compound & space group & functional & G-modulus [GPa] \\
\hline
Ba8La3Co4BiO20 & Cm & ML-r²SCAN+U & 39.6 \\
BaCu2MgTe4 & I-4, no. 82 & ML-r²SCAN+rVV10 & 10.2 \\